Estimates from a network trained on simulations (not first-principles results):

- cubic TiPtGe(100)/tetragonal SnO2(100) interface: ML-r2SCAN+rVV10 with HSE06 band edges VBM of TiPtGe relative to SnO2 2.96 eV
- spinel MgSc2S4(100)/tetragonal In2S3(001) interface: ML-r2SCAN+rVV10 with HSE06 band edges VBM of MgSc2S4 relative to In2S3 -0.26 eV